Wherever a method is named below, the value is a machine-learned estimate of what it would give, not a calculation or measurement. Some random noise has been added.

Method: ML-estimated r²SCAN; property: relaxed work of adhesion; structure: Sr(001) on LaScO3(100) (orthorhombic perovskite structure) with 12.4 atoms/nm² of B where the two meet (remark: not checked against measurements); value: about 0.3 J/m2.
The entry for Zr-terminated Zr2SnC(0001) (211 MAX structure) covered first with 8.2e14 atoms/cm² of P and then with CuZn(110) (remark: this method has passed no lab check, and failed one on pairs that react) records the ML-estimated r2SCAN+rVV10 relaxed adhesion energy (work per area to split the interface, minimized over which surface keeps the impurity) as 2.4 J/m2.
Result for the interface between W(110) and Al2SiO5(001) (andalusite structure) containing P at a coverage of 0.22 ML (remark: this method failed a lab check: a work of adhesion's change between two substrates), ML-estimated r2SCAN+rVV10 level, relaxed interfacial work of separation: about 1.3 J/m2.
Property: interfacial work of separation; system: the Mo(110)/N-terminated Ta2N(11-21) (ε-Fe2N structure) interface with C at 2.9 atoms per nm² (remark: not checked against measurements); ML-estimated r²SCAN value: 3.5 J/m2.
